Calculated results with some random noise added

- monoclinic hafnium oxide [P2₁/c], barium-for-hafnium substitution next to a strontium-for-hafnium substitution (Ba_Hf–Sr_Hf): approximate DFT-HSE06 (remark: the host may rearrange around Ba_Hf–Sr_Hf(0); the host may rearrange around Ba_Hf(0); the host may rearrange around Sr_Hf(0)) binding energy (positive if they attract) (Ba_Hf(0) + Sr_Hf(0) → Ba_Hf–Sr_Hf(0)) 1.49 eV
- wurtzite gallium nitride, beryllium-for-gallium substitution next to a germanium-for-gallium substitution (Be_Ga–Ge_Ga): approximate DFT-HSE06 binding energy (positive if they attract) (Fermi level at the conduction band's bottom) 0.68 eV
- monoclinic zirconia, gallium-for-zirconium substitution next to a missing oxygen atom (Ga_Zr–v_O): approximate DFT-HSE06 binding energy (positive if they attract) (Ga_Zr(-1) + v_O(0) → Ga_Zr–v_O(-1)) 1.12 eV
- InGaZnO4 [P2/m], Al on Ga's site next to a vacancy of O, an ordered alloy: approximate DFT-HSE06 binding energy (positive if they attract) (Al_Ga(0) + v_O(0) → Al_Ga–v_O(0)) -0.27 eV